Surrogate-model predictions

Calculations on Fm-3m Yb(111) on a Fm-3m NaI(100) substrate with ML-predicted r2SCAN+rVV10 (remark: this method failed a lab check: work of separation) yield a work of separation W_sep of 0.3 J/m^2.

With ML-predicted r2SCAN+rVV10, we obtain for Pt3Sn(111) on V-ended V2AlC(0001) (211 MAX structure) (remark: this method has passed no lab check, and failed one on pairs that react) a work of separation W_sep of 4.9 J/m^2.

With ML-predicted r2SCAN+rVV10, we obtain for Im-3m K(111) on C2/m NbTe2(20-1) a work of separation W_sep of 0.9 J/m^2.

With ML-predicted r2SCAN+rVV10, we obtain for I4/mcm Zr2Ni(101) on an I4/mmm Gd2BiO2(103) substrate a work of separation W_sep of 2.5 J/m^2.